# Properties predicted by machine learning (not simulated directly)

With ML-DFT (r2SCAN), we obtain for the (0 1 1) facet of Ag2BiSr5 in Immm, no. 71 a work function of 2.61 eV. With ML-r2SCAN+rVV10, we obtain for amorphous Hf57Ba43 oxynitride with 39% N (remark: a learned potential made the glass) a Young's modulus E of 73 GPa.